# Surrogate-model predictions for materials that may not exist (not first-principles results)

Gadolinium substituting for copper (Gd_Cu) in SrCuSeF in P4/nmm, No. 129 (in the growth regime where the defect forms most readily) was studied in ML-r2SCAN with HSE06 band edges (remark: further charges may be stable), where its formation energy with Fermi level in mid gap equals 4.72 eV. Within ML-r2SCAN+rVV10 with HSE06 band edges, a vacant phosphorus site (Vac_P) in cadmium germanium phosphide in Pna21, No. 33 (in the growth regime where the defect forms most readily) (remark: further charges may be stable) is found to have a formation energy with Fermi level in mid gap of 1.65 eV. A vacant cesium site (Vac_Cs) in Cs4Rb12Te3Pt4S in P21, No. 4 (in the growth regime where the defect forms most readily) was studied in ML-r2SCAN with HSE06 band edges (remark: further charges may be stable), where its formation energy with Fermi level in mid gap equals 0.55 eV. Oxygen on the tin site (O_Sn) in SnTeO4F2 in P21/c, No. 14 (in the growth regime where the defect forms most readily) was studied in ML-r2SCAN+rVV10 with HSE06 band edges (remark: further charges may be stable), where its formation energy with Fermi level in mid gap equals 6.35 eV. Interstitial Li in In3Ga9Sb8P4 in Cc (in the growth that favours it most) was studied in ML-r2SCAN with HSE06 band edges (remark: further charges may be stable), where its formation energy with Fermi level in mid gap equals 0.55 eV. Within ML-r2SCAN with HSE06 band edges, N on O's site in MgSO4·H2O in C2/c (in the growth that favours it most) (remark: further charges may be stable) is found to have a formation energy with Fermi level in mid gap of 2.54 eV. Within ML-r2SCAN with HSE06 band edges, Nb on Ti's site in TiO2 in Pbca (in the growth that favours it most) (remark: further charges may be stable) is found to have a formation energy with Fermi level in mid gap of -0.70 eV. Within an ML model of the study of a defect (r2SCAN, against HSE06's band edges), interstitial W in CaSi2O5 in C2/c (remark: further charges may be stable) is found to have a defect's formation energy in mid-gap, under the growth that favours it of 5.36 eV. Within ML-r2SCAN with HSE06 band edges, a vacant lanthanum site (Vac_La) in lanthanum sesquisulfide in Cmc21, No. 36 (in the growth regime where the defect forms most readily) (remark: further charges may be stable) is found to have a formation energy with Fermi level in mid gap of 2.09 eV. Fe on Sn's site in Be2SnGeAs4 in I-4 (in the growth that favours it most) was studied in ML-r2SCAN with HSE06 band edges (remark: further charges may be stable), where its formation energy with Fermi level in mid gap equals 0.98 eV. A vacant manganese site (Vac_Mn) in Li6MnS4 in P42/nmc, No. 137 (in the growth regime where the defect forms most readily) was studied in ML-r2SCAN+rVV10 with HSE06 band edges (remark: further charges may be stable), where its formation energy with Fermi level in mid gap equals 0.61 eV. Within ML-r2SCAN+rVV10 with HSE06 band edges, strontium substituting for rubidium (Sr_Rb) in KRb3In4Te8 in P312, No. 149 (in the growth regime where the defect forms most readily) (remark: further charges may be stable) is found to have a formation energy with Fermi level in mid gap of 0.20 eV. Within ML-r2SCAN with HSE06 band edges, lithium at an interstitial site (Li_i) in ScAlN2 in Pmc21, No. 26 (in the growth regime where the defect forms most readily) (remark: further charges may be stable) is found to have a formation energy with Fermi level in mid gap of 0.12 eV. Within ML-r2SCAN with HSE06 band edges, hydrogen at an interstitial site (H_i) in Ca9Si5 in P63/m, No. 176 (in the growth regime where the defect forms most readily) (remark: further charges may be stable) is found to have a formation energy with Fermi level in mid gap of 0.25 eV. Mo on W's site in WTe2 in P63/mmc (in the growth that favours it most) was studied in ML-r2SCAN+rVV10 with HSE06 band edges (remark: further charges may be stable), where its formation energy with Fermi level in mid gap equals 0.06 eV. Within ML-r2SCAN with HSE06 band edges, sodium substituting for calcium (Na_Ca) in Ca3Ga2N4 in C2/c, No. 15 (in the growth regime where the defect forms most readily) (remark: further charges may be stable) is found to have a formation energy with Fermi level in mid gap of 0.26 eV.